Predictions of a model fitted to DFT for possibly hypothetical materials (not simulated directly):

formula & symmetry & system & functional & remark & result \\
\hline
monoclinic NaAlSi2O6 & C2/c & temperature: 300 & ML-DFT-r2SCAN & - & directionally averaged lattice thermal conductivity κ_l at 300 K for a monoisotopic composition (Peierls–Boltzmann equation, r2SCAN) 9.6 W/m-K \\
monoclinic ordered Cs0.5Rb0.5Cl3 & P2/m & - & ML-TASK & - & predicted energy gap 3.34 eV \\
amorphous Sb19Ge24Te43Si14 & - & - & ML-r2SCAN with HSE06's shift & a learned potential made the glass; this method failed a lab check & predicted Tauc band gap 0.58 eV \\
monoclinic AgCu2TeS & P21/m & (001) slab & ML-RPBE & - & RPBE E_ad(CO) -0.27 eV \\
triclinic Sr12CeMg3V4O27 & P-1 & - & ML-DFT-r2SCAN & - & compression modulus 119 GPa \\
monoclinic calcium magnesium cadmium phosphide CaMgCdP2 & P21/c & - & ML-DFT-r2SCAN & - & formation energy per atom -0.93 eV/atom \\
amorphous As45Fe28Te15S12 & - & - & ML-DFT-r2SCAN & a learned potential made the glass & static relative permittivity ε_r 19.5 \\
monoclinic cadmium palladium telluride CdPd2Te6 & C2/m & (10-1) slab & ML-r2SCAN+rVV10 & - & E_vac − E_F 4.96 eV \\
monoclinic cesium cerium actinium sulfide Cs2CeAcS4 & P2/m & - & ML-DFT-HSE06 & - & predicted energy gap 3.02 eV \\
triclinic nickel titanium oxide NiTi7O16 & P-1 & Ni vacancy hopping, ion charge: 2, path: the easiest & ML-r2SCAN on a learned potential's paths & - & migration energy barrier 2.55 eV \\
orthorhombic BaY5Bi6 intermetallic & Pmmm & - & ML-r2SCAN+rVV10 & - & formation energy per atom -1.06 eV/atom \\
monoclinic tantalum niobium nitride TaNb3N5 & Cm & (110) slab & ML-DFT-r2SCAN & - & surface energy γ 1.69 J/m2 \\